Surrogate-model predictions

Within ML-predicted r2SCAN+rVV10, I4/mmm In(001) on Fd-3m HfMo2(100) is found to have an interface separation energy of 3.1 J/m2.